# ML estimates for possibly hypothetical materials

Au(001) on a BaO(110) (rock salt structure) substrate by ML-r2SCAN+rVV10 (remark: this method failed a lab check) → contact angle θ 103 degrees
Ni(111) on a KCl(110) (rock salt structure) substrate by ML-r2SCAN+rVV10 (remark: this method failed a lab check) → contact angle θ 142 degrees
Ta(110) on a Si-terminated Ti3SiC2(0001) (312 MAX structure) substrate by ML-r2SCAN+rVV10 (remark: this method failed a lab check) → contact angle θ 46 degrees
Fe(110) on an YF3(001) (β-YF3 structure) substrate by ML-r2SCAN+rVV10 (remark: this method failed a lab check) → contact angle θ 133 degrees
Au(001) on a C-terminated Ti3AlC(001) (antiperovskite structure) substrate by ML-r2SCAN+rVV10 (remark: this method failed a lab check) → contact angle θ 15 degrees
Na(110) on AlF3(01−12) (rhombohedral trifluoride structure) by ML-r2SCAN+rVV10 (remark: this method failed a lab check) → contact angle θ 24 degrees
Rh(111) on Ti-ended Ti5Si3(10−11) (Mn5Si3 structure) by ML-r2SCAN+rVV10 (remark: this method failed a lab check) → contact angle θ 17 degrees
Rh(001) on a Hf-terminated SrHfO3(010) (orthorhombic perovskite structure) substrate by ML-r2SCAN+rVV10 (remark: this method failed a lab check) → contact angle θ 115 degrees